Mg4RhAu3 (space group P4/mmm) by ML-r²SCAN -> daylight transmittance of a 10 nm film 25.9 %
Pd7Ba3C2 (space group R-3m) by ML-r²SCAN -> daylight transmittance of a 10 nm film 29.4 %
Zr3Mn4Zn8W3 (space group F-43m) by ML-r²SCAN -> daylight transmittance of a 10 nm film 18.6 %
CuBiSi2 (space group Pmc21) by ML-r²SCAN -> daylight transmittance of a 10 nm film 17.6 %
AuNi3Ba4 (space group Pmm2) by ML-r²SCAN -> daylight transmittance of a 10 nm film 32.1 %
Rh6Ni3NbLa2 (space group P-3) by ML-r²SCAN -> daylight transmittance of a 10 nm film 16.6 %
RuY3Se2 (space group Immm) by ML-r2SCAN+rVV10 -> daylight transmittance of a 10 nm film 37.6 %
Ir5Mo4Ni (space group P4/mmm) by ML-r²SCAN -> daylight transmittance of a 10 nm film 10.4 %
AlMgCuPt (space group F-43m) by ML-r²SCAN -> daylight transmittance of a 10 nm film 56.9 %
Au7Pd8Ti2La6 (space group P312) by ML-r²SCAN -> daylight transmittance of a 10 nm film 30.3 %
LaSi4Ge2 (space group Cmmm) by ML-r²SCAN -> daylight transmittance of a 10 nm film 15.7 %
Nb13Mg3 (space group P4mm) by ML-r²SCAN -> daylight transmittance of a 10 nm film 20.2 %
Ga2Mg9Ba (space group P21/m) by ML-r²SCAN -> daylight transmittance of a 10 nm film 17.3 %
RuMnGaGe (space group F-43m) by ML-r²SCAN -> daylight transmittance of a 10 nm film 24.4 %
Ti4GeC2 (space group Cmcm) by ML-r²SCAN -> daylight transmittance of a 10 nm film 26.6 %
La2Cu7N3 (space group P2/m) by ML-r²SCAN -> daylight transmittance of a 10 nm film 40.0 %
Al2ZnTi3 (space group P4/mmm) by ML-r²SCAN -> daylight transmittance of a 10 nm film 25.6 %
GaPd6Ba (space group P4/mmm) by ML-r²SCAN -> daylight transmittance of a 10 nm film 24.5 %
Ag2NiLa (space group R-3m) by ML-r²SCAN -> daylight transmittance of a 10 nm film 27.0 %
Nb7C2 (space group Cmc21) by ML-r²SCAN -> daylight transmittance of a 10 nm film 18.4 %
Co2NiScC (space group P4/mmm) by ML-r²SCAN -> daylight transmittance of a 10 nm film 26.4 %
Zr2AlSn3 (space group Amm2) by ML-r²SCAN -> daylight transmittance of a 10 nm film 18.2 %
MgCa2Ge3 (space group Fmmm) by ML-r²SCAN -> daylight transmittance of a 10 nm film 32.7 %
In2Sr2Ba3 (space group C2/m) by ML-r²SCAN -> daylight transmittance of a 10 nm film 44.0 %